Note: every value here is a machine-learned estimate of the named method's result; none was calculated or measured. Some random noise has been added.

For reference, the estimated DFT-HSE06 binding energy (positive if they attract) (between neutral defects) for a pair made of an interstitial Mn atom and Te incorporated on the Sb sublattice (Mn_i–Te_Sb) in zinc-blende GaSb (F-43m) is 0.36 eV.
The short answer is that the estimated DFT-HSE06 binding energy E_b (positive = bound) for neutral defects for a pair made of a cerium monovacancy and an interstitial vanadium atom in ceria (CeO₂) (Fm3̄m, cubic) is 7.41 eV.
System: the Zr–Ti complex (Zr_Al–Ti_i) in B3 AlAs; functional: estimated DFT-HSE06; binding energy Eb (isolated defects minus complex) for neutral pair from neutral constituents: about 0.9 eV.
The estimated DFT-HSE06 value of the association energy (energy released on pairing, with all species neutral) for the Co adatom and Sb at a site normally held by Se on neighbouring sites in 1L WSe₂ is 2.0 eV.
In the estimated DFT-HSE06 description of Hf(Sc)–Mn(Sc) in cubic scandium oxide, the complex binding energy (positive means attraction) for neutral defects is about 0.2 eV.
As for a C–Mn defect pair (C_O–Mn_i) in quartz-type germanium dioxide, the pair binding energy for neutral defects (positive means attraction) with estimated DFT-HSE06 comes out at 5.4 eV.
Here the complex binding energy for neutral defects (positive means attraction) for the Co interstitial adjacent to the Ta interstitial in CdTe is given by estimated DFT-HSE06 as 2.9 eV.
For a vacancy of Sb next to Co on Ga's site in zinc-blende GaSb (F-43m), the estimated DFT-HSE06 binding energy (> 0 is attractive) for neutral pair from neutral constituents is 1.39 eV.
For the association energy (neutral defects, positive = bound) of a nearest-neighbor Mn_Ge–C_Ge pair in tetragonal GeO2, estimated DFT-HSE06 yields about 1.07 eV.
Applied to a tantalum–nitrogen defect pair (Ta_In–N_O) in cubic In2O3, estimated DFT-HSE06 gives the pairing energy (neutral defects, positive means attraction) as 3.0 eV.
Result for the N–Sn complex (N(P)–Sn(Ga)) in 3C-GaP, estimated DFT-HSE06 level, binding energy Eb (neutral defects, energy cost of separating the pair): 0.96 eV.
Estimated DFT-HSE06 | the (O(i) + Li(i)) complex in molybdenite (MoS2) (P6_3/mmc, hexagonal) | pairing energy (isolated defects minus complex) for neutral defects | 1.0 eV
